Approximate values: calculated results with some random noise added.

Within approximate r2SCAN (Ansatz, unrelaxed), the change in electron barrier height (ΔΦB,n) for the B-for-Ge substitution at site 3 in plane 1 of the a-Ti₀.₃₃(Si,Ge)0.67-on-Si₀.₅Ge₀.₅ contact (coordination 1 Ti + 2 Ge + 1 Si, sample 2) comes to about 0.32 eV.
The approximate r2SCAN+rVV10 work of separation W_sep for Co₂Si(001)/KDyS₂(101̄4) (remark: this method failed a lab check: work of separation) is 0.72 J/m².
Entry for the v_As-Si_As associate in zinc-blende gallium monoarsenide: approximate HSE metastable donor ionization energy (+/0) = about 1.28 eV.
Next is the C_O-C_O associate in alpha-quartz silicon(IV) oxide (remark: the host may rearrange around C_O–C_O(+2)), where approximate PBE0 puts the charge-state transition level (2+/0) referenced to the VBM at 3.13 eV.
Result for GaP(100) deposited on Gd₃BiO₃(100) (remark: 4f levels left out), approximate r2SCAN+rVV10 with HSE06 band edges level, hole barrier from GaP into Gd₃BiO₃: -1.8 eV.
When 1L-BiTeI/1L-BiTeCl is treated with approximate r2SCAN+rVV10 with HSE06 band edges, the electron barrier from BiTeCl into BiTeI is about 0.06 eV.
Property: electron barrier from Si₀.₇₅Ge₀.₂₅ into Si; system: the interface of Si on Si0.75Ge0.25(001) (remark: the alloy is an ordered stand-in); approximate HSE value: 0.0 eV.
The hole barrier from PbI₂ into PtS₂ that approximate r2SCAN+rVV10 with HSE06 band edges assigns to 1L-PtS₂/1L-PbI₂ (remark: this method failed a lab check: barrier for holes) is -0.23 eV.
We consider a vacancy of Ge next to a vacancy of O in α-quartz GeO2 (P3121) (remark: the host may rearrange around v_Ge–v_O(-4); v_Ge–v_O(-4) may not be converged; v_Ge–v_O can rearrange into a lower defect; v_Ge(-4) may not be converged; v_Ge can rearrange into a lower defect), for which the approximate HSE Eb for v_Ge⁴⁻ + v_O⁰ ⇌ (v_Ge-v_O)⁴⁻ (energy cost of separating the pair) is 1.60 eV.
Result for Mg on Ti's site next to N on O's site in anatase TiO2 (I41/amd), approximate HSE level, Eb for neutral defects (energy cost of separating the pair): 3.05 eV.
Next is the Hᵢ-Hf_Zr associate in m-zirconium(IV) oxide, where approximate HSE puts the metastable charge-state transition level (0/-) under the CBM at about 2.4 eV.
